Surrogate-model predictions

F-43m ZnS(100) on P4/nmm LaCuOS(102)
functional: estimated r2SCAN+rVV10
work of separation: 1 J m-2

film of Cu(110) on Cs$_2$PbCl$_6$(100)
functional: estimated r2SCAN+rVV10
remark: this method failed a lab check: work of separation
work of separation: 0.4 J m-2

P-3m1 Ni2In3(01-11) on R-3m BaNiF6(11-20)
functional: estimated r2SCAN+rVV10
remark: this method failed a lab check: work of separation
work of separation: 1.9 J m-2

P6/mmm HfB2(10-11) on R-3m CuRhO2(01-12)
functional: estimated r2SCAN+rVV10
remark: this method failed a lab check: work of separation
work of separation: 3.1 J m-2

Pd(111) in contact with N-terminated Ta$_2$N(0001) (ε-Fe2N structure)
functional: estimated r2SCAN+rVV10
remark: this method has passed no lab check, and failed one on pairs that react
work of separation: 2.5 J m-2

film of Sr$_3$BiN(100) on TiO$_2$(112) (I4$_1$/amd)
functional: estimated r2SCAN+rVV10
work of separation: 1.5 J m-2

film of Ti$_2$GaN(0001) on SmRh(110)
functional: estimated r2SCAN+rVV10
work of separation: 3.5 J m-2

film of Ni$_2$Ge(001) on TiO$_2$(110) (P4$_2$/mnm)
functional: estimated r2SCAN+rVV10
remark: this method failed a lab check: work of separation
work of separation: 1.2 J m-2